Surrogate-model predictions

wurtzite GaN (space group P63mc), P on Ga's site next to interstitial Be by ML-hybrid DFT (HSE06) -> E_bind for P_Ga (q = 0) + Be_i (q = +2) → (P_Ga–Be_i) (q = +2) (energy released on pairing) 1.14 eV
4H-CSi, sodium at an interstitial site paired with a substitutional germanium impurity at the silicon site (Na_i–Ge_Si) by ML-predicted hybrid DFT (HSE06) -> E_bind for neutral defects (energy released on pairing) 0.09 eV
hexagonal La2O3 (space group P-3m1), C on La's site next to P on La's site by surrogate hybrid DFT (HSE06) (remark: shallow levels aren't counted) -> ε(5-/7-) − E_v 5 eV
Si, iron at an interstitial site paired with iron at an interstitial site (Fe_i–Fe_i) by ML-predicted hybrid DFT (HSE06) (remark: shallow levels aren't counted) -> ε(+/0) − E_v 0.73 eV
polar orthorhombic HfO2 (space group Pca21), lithium at an interstitial site paired with a substitutional yttrium impurity at the hafnium site (Li_i–Y_Hf) by estimated hybrid DFT (HSE06) -> E_bind for Y_Hf (q = 0) + Li_i (q = +1) → (Y_Hf–Li_i) (q = +1) (energy released on pairing) 0.14 eV
CuAu-I ordered As2GaIn, substitutional tellurium impurity at the arsenic site paired with a substitutional sodium impurity at the gallium site (Te_As–Na_Ga), long-range-ordered alloy by ML-hybrid DFT (HSE06) -> E_bind for Fermi level in the middle of the gap (energy released on pairing) 0.82 eV
2H-MoS2 (space group P63/mmc), substitutional magnesium impurity at the molybdenum site paired with a substitutional calcium impurity at the molybdenum site (Mg_Mo–Ca_Mo) by surrogate hybrid DFT (HSE06) (remark: shallow levels aren't counted) -> E_c − ε(2-/3-) 0.28 eV
Cu2O (space group Pn-3m), Bi migration by the interstitial mechanism, cuprite, charge +3 by ML-DFT (r2SCAN) -> migration barrier 0.91 eV
C (space group Fd-3m), Se_i migration, diamond-cubic, neutral by surrogate DFT (r2SCAN) -> migration barrier 4.9 eV
α-Al2O3, substitutional tin impurity at the aluminum site paired with a substitutional gallium impurity at the aluminum site (Sn_Al–Ga_Al) by surrogate hybrid DFT (HSE06) (remark: shallow levels aren't counted) -> ε(-/3-) − E_v 7.68 eV
beta-N4Si3, substitutional sulfur impurity at the nitrogen site paired with a substitutional magnesium impurity at the silicon site (S_N–Mg_Si) by ML-estimated hybrid DFT (HSE06) -> E_bind for Mg_Si (q = -1) + S_N (q = +1) → (Mg_Si–S_N) (q = 0) (energy released on pairing) 1.42 eV
low quartz (O2Si), substitutional germanium impurity at the silicon site paired with a substitutional iron impurity at the silicon site (Ge_Si–Fe_Si) by surrogate hybrid DFT (HSE06) -> E_bind for Fe_Si (q = 0) + Ge_Si (q = 0) → (Fe_Si–Ge_Si) (q = 0) (energy released on pairing) 0.06 eV